Values estimated by a neural network for known or invented materials (not calculations).

## Al1 Ba2 Ga4 Mg3 (space group P4̄m2)
ML-r²SCAN results
minimum plasma energy ħω_p: 2.72 eV

## Au5 Cu3 Pt1 Sb6 Sc2 Sr1 (space group P1)
ML-r²SCAN results
minimum plasma energy ħω_p: 1.24 eV

## Ag3 F8 Mn1 (space group C222)
ML-r²SCAN results
minimum plasma energy ħω_p: 0.30 eV

## Cu2 In1 Y2 (space group P4/mbm)
ML-r²SCAN results
minimum plasma energy ħω_p: 3.31 eV

## Al8 B8 C4 Sc1 Zr3 (space group P6̄m2)
ML-r²SCAN results
minimum plasma energy ħω_p: 1.20 eV

## C1 N1 S2 Zr4 (space group P3̄m1)
ML-r²SCAN results
minimum plasma energy ħω_p: 3.03 eV

## As1 La1 Sc1 Te1 (space group R3m)
ML-r2SCAN+rVV10 results
minimum plasma energy ħω_p: 1.94 eV

## Cu5 Sn1 Zr6 (space group Immm)
ML-r²SCAN results
minimum plasma energy ħω_p: 2.44 eV

## As15 Nb6 Rh9 Sn9 Y1 (space group Cmmm)
ML-r²SCAN results
minimum plasma energy ħω_p: 1.35 eV

## C2 Fe1 Mn1 Sc1 (space group I4̄m2)
ML-r²SCAN results
minimum plasma energy ħω_p: 3.62 eV

## Ir1 Ru1 Y2 (space group P2₁/m)
ML-r²SCAN results
minimum plasma energy ħω_p: 2.48 eV

## Zr2NiPt (space group P-1)
ML-r²SCAN results
minimum plasma energy ħω_p: 3.02 eV

## Ag3 Ni6 Zn5 (space group Immm)
ML-r²SCAN results
minimum plasma energy ħω_p: 4.30 eV

## Au2 Sn1 Zr6 (space group Immm)
ML-r²SCAN results
minimum plasma energy ħω_p: 1.63 eV

## Lu3Sc2Co14Si15 (space group P-3)
ML-r²SCAN results
minimum plasma energy ħω_p: 1.32 eV

## Al4Rh3 (space group I4/mmm)
ML-r²SCAN results
minimum plasma energy ħω_p: 3.62 eV